Predictions of a model fitted to DFT for known or invented materials (not calculations):

When Mg4Ga3O (P4/mmm) is calculated with ML-DFT (r2SCAN), the interband ε2 (1.5 eV) is 19.4.
We ran ML-DFT (r2SCAN) on Au2 Ga3 Hf2 Ir1 Tb1 (Amm2, no. 38) and found that its interband ε2 (1.5 eV) is 23.0.
When Cr3 Mg1 Si5 Ti3 (P21/c, no. 14) is calculated with ML-DFT (r2SCAN), the interband ε2 (1.5 eV) is 25.7.
We ran ML-DFT (r2SCAN) on Ba1 La2 Mg4 Y1 (P-3m1, no. 164) and found that its interband ε2 (1.5 eV) is 21.0.
We ran ML-DFT (r2SCAN) on Ge3 La3 Y2 (P63/mcm, no. 193) and found that its interband ε2 (1.5 eV) is 18.7.
We ran ML-DFT (r2SCAN) on Au3 Ga1 Y2 (P4mm, no. 99) and found that its interband ε2 (1.5 eV) is 22.2.
We ran ML-DFT (r2SCAN) on Sc16Ti27Te12 (P63/mmc) and found that its interband ε2 (1.5 eV) is 23.6.
When In1 O4 Tl2 (I4/mmm, no. 139) is calculated with ML-DFT (r2SCAN), the interband ε2 (1.5 eV) is 0.79.
When In3 Nb1 Ti4 (P4/mmm, no. 123) is calculated with ML-DFT (r2SCAN), the interband ε2 (1.5 eV) is 29.2.
We ran ML-DFT (r2SCAN) on As18 Fe6 Ir4 Pt1 Rh15 (Immm, no. 71) and found that its interband ε2 (1.5 eV) is 25.5.
When In1 Ir2 Ni1 (P4/mmm, no. 123) is calculated with ML-DFT (r2SCAN), the interband ε2 (1.5 eV) is 32.3.
When Cd3 Fe4 Sb1 (P-31m, no. 162) is calculated with ML-DFT (r2SCAN), the interband ε2 (1.5 eV) is 22.9.